# Output of a DFT surrogate for possibly hypothetical materials (not first-principles results)

compound; symmetry; case; method; result
La3W2Bi6; I4/mmm; -; ML-r²SCAN; lowest unscreened intraband plasma energy over electric-field directions 1.25 eV
hexagonal Cu1 Ge1 Zr1; P-62m; neutral vacancy on the Cu sublattice, in the copper-rich limit; ML-r²SCAN; change in total magnetic moment 0.00 μ_B
tetragonal Bi2 Ir1 Pt15 Y30; I4/mmm; -; ML-r²SCAN; ΘD 199 K
orthorhombic Ag2 La3 Si9; Immm; -; ML-r²SCAN; imaginary dielectric function ε2(633 nm) 24.7
Li2VBr3Cl; Cm; -; ML-r2SCAN+rVV10 shifted to the HSE06 gap; ideal solar cell efficiency for a 0.5 μm thick absorber with direct absorption only 0.0 %
orthorhombic La4 Na1 Pd1 S12 Sc4; Immm; -; ML-r²SCAN; longitudinal speed of sound 5.32 km/s
La2RhCu3; Pmm2; -; ML-r²SCAN; resistivity–mean free path product along the worst axis 21.5 ×10⁻¹⁶ Ω m²
tetragonal Pd1 Rh9 Zn2; P4/mmm; -; ML-r²SCAN; largest intraband plasma frequency 4.92 eV
orthorhombic Ca1 O5 Y2 Zn1; Pbca; -; ML-r2SCAN shifted to the HSE06 gap; energy at which direct absorption first reaches 1 per micrometre 5.37 eV
Sr2Rh3ZnSi4; P-4m2; -; ML-r²SCAN; imaginary part of the dielectric constant due to interband transitions at 5 eV 5.86
monoclinic Bi2 Cs2 Mo1 O12 V2; P21/c; -; ML-DD-r2SCANH with spin-orbit coupling; DD-r2SCANH minimum direct gap minus fundamental gap 0.025 eV
rhombohedral As3 Ca1 Co1 O12 Sb1; R3c; -; ML-r2SCAN shifted to the HSE06 gap; 589 nm refractive index 1.78